formula	symmetry	case	theory	remark	result
ordered W0.25Mo0.75Se2	P-6m2	-	ML-r2SCAN and r2SCAN+rVV10	-	electronic permittivity 12.6
Ba2MnTiO6	Fm-3m	-	ML-r2SCAN+U and HSE06	-	electronic permittivity 6.24
CdNiF4	Cmc21	F_i migration, ion charge: -1, path: the easiest	ML-r2SCAN+U on a learned potential's paths	-	migration barrier 0.19 eV
CaBiO2At	I4mm	-	ML-r2SCAN+U	without LO-TO splitting	highest zone-center phonon frequency 465 cm⁻¹
a-Hf31.6Y4.9Ca4O29.8N29.8	-	-	ML-r2SCAN+rVV10	a learned potential made the glass	formation energy -2.68 eV/atom
SrY3Zn2P23	P1	-	ML-HSE06 hybrid DFT	-	estimated band gap 1.21 eV
La2GaSbO7(211) surface	Imma	-	ML-r2SCAN meta-GGA	-	ionization potential 5.58 eV
V12WSi3	Pmmm	-	ML-r2SCAN meta-GGA	-	shear modulus 91 GPa
amorphous La73W27 oxide	-	-	ML-r2SCAN+rVV10	a learned potential made the glass	formation energy -3.30 eV/atom
NaErS2 (10-14)/zinc-blende BN (110) heterointerface	-	-	ML-r2SCAN+rVV10 with HSE06 band edges	4f levels left out	valence offset (film less substrate) 1.36 eV
Ag2Ga2SeS3	C2	Ag vacancy	ML-r2SCAN with HSE06 band edges	further charges may be stable	transition level above valence band (0/-1) 0.08 eV
ReB2 (11−20) with a Tl (0001) overlayer	-	-	ML-r2SCAN+rVV10	this method failed a lab check	work of separation 1.99 J/m²
amorphous germanium-arsenic-tellurium (22 at.% Ge, 34 at.% As and 44 at.% Te)	-	-	ML-r2SCAN with HSE06's shift	a learned potential made the glass; this method failed a lab check	estimated Tauc gap 0.65 eV
amorphous Sb5Se71Te24	-	-	ML-r2SCAN+rVV10	a learned potential made the glass	formation energy 0.08 eV/atom
Ni3Mo2O9	P-1	-	ML-r2SCAN meta-GGA	-	hole mass 10.7 m_e
PmRu4Hg	F-43m	-	ML-r2SCAN, quasi-harmonic to first order	-	mean linear thermal expansion at 300 K by r2SCAN 10.0 10⁻⁶/K
MgTe (10-10)/hexagonal MoS2 (0001) interface	-	-	ML-r2SCAN+rVV10	this method failed a lab check	work of separation 0.21 J/m²
Ti4Zn5	I4/mmm	Zn diffusion via vacancies, path: the easiest	ML-r2SCAN on a learned potential's paths	-	migration barrier 0.44 eV
Fe11Pb2As6	P4mm	-	ML-r2SCAN meta-GGA	-	estimated band gap 0.00 eV
CaHf14MgAl8C8	P-4m2	-	ML-DFT-LDA	-	estimated band gap 0.00 eV
ordered Ba0.5Sr0.5CrO4	P-1	-	ML-HSE06 hybrid DFT	-	estimated band gap 4.23 eV
ThMg2Si2	P-3m1	-	ML-r2SCAN meta-GGA	-	bulk modulus 72 GPa
C18H11BrCl2N2O(010) surface	P-1	from the bulk band edges	ML-HSE06 hybrid DFT	-	ionization potential 5.91 eV
NaCdF3	Pnma	-	ML-r2SCAN+rVV10	-	shear modulus 22.6 GPa